compound & symmetry & theory & highest plasma frequency [eV] \\
\hline
Sc2SiSn3 & P21/m & ML-r2SCAN & 4.59 \\
La3In2Ge4 & C2/m & ML-r2SCAN & 3.36 \\